crystal; space group; theory; interband ε2 (5 eV)
Ba2W6O13; #12; ML-DFT-r2SCAN; 4.2
Sc2Ti2ZnMo4; P4/mmm; ML-DFT-r2SCAN; 10
Y3PdSi2Fe3; #189; ML-DFT-r2SCAN; 7.6
In6CS5; C2/m; ML-DFT-r2SCAN; 9
SrAuGe; #47; ML-DFT-r2SCAN; 6.3
Ti4Al2Cu2Ni; #123; ML-DFT-r2SCAN; 9
MnCo2GaN; #123; ML-DFT-r2SCAN; 12
Mn2PPt10W; P1; ML-DFT-r2SCAN; 7.8
AlCrIr2; #123; ML-DFT-r2SCAN; 10
MgYIn2; #225; ML-DFT-r2SCAN; 4.8
Zr3NiAl2N; #227; ML-DFT-r2SCAN; 9
TiRh5Zn4; #227; ML-DFT-r2SCAN; 6.9
YPt4Ge2; #136; ML-DFT-r2SCAN; 7.6
DyIr2La2; #70; ML-DFT-r2SCAN; 8.4
Pt14SnSb; P4/mmm; ML-DFT-r2SCAN; 6.6
YV2P2; #139; ML-DFT-r2SCAN; 9
Sr4FeNiAg2N2; #59; ML-r2SCAN+rVV10; 3.3
MgIn2Zn6; #71; ML-DFT-r2SCAN; 1.6
LaHfMg39Ga6CoNi; #123; ML-DFT-r2SCAN; 1.8
Y2PdCu4Sn3; #115; ML-DFT-r2SCAN; 7.6
beta-Sr2GeN2; -; ML-DFT-r2SCAN; 5.1
Y5RhAu2; #55; ML-DFT-r2SCAN; 6.4
Ta3Pd2S6; #194; ML-DFT-r2SCAN; 9
Tl5In7; #8; ML-DFT-r2SCAN; 1.5